Crystal & Space group & Method & Debye velocity [km s⁻¹] \\
\hline
Mg5Ir2Sb & I4/mcm & ML-r²SCAN & 2.38 \\
Cs2KLaCl6 & Cc & ML-r²SCAN+rVV10 & 1.72 \\
BaInMgBi2 & P63/mmc & ML-r²SCAN+rVV10 & 1.60 \\
Ca(H2MoO4)2(HMoO4)2 & P-1 & ML-r²SCAN+rVV10 & 2.39 \\
ScF3 & P2 & ML-r²SCAN & 3.53 \\
BaAu2BiSn & P21/m & ML-r²SCAN+rVV10 & 1.54 \\
CaCo5 & P6/mmm & ML-r²SCAN & 2.93 \\
ordered Si0.5Sn0.125Ge0.375 & Pm & ML-r²SCAN & 3.91 \\
NaSrAsO4 & Pnma & ML-r²SCAN+U & 3.17 \\
Mg4ZnS5 & P2/m & ML-r²SCAN+rVV10 & 4.54 \\
TiNb2Te6 & C2/m & ML-r²SCAN & 1.99 \\
CuNi2SbO6 & R3 & ML-r²SCAN+U & 4.08 \\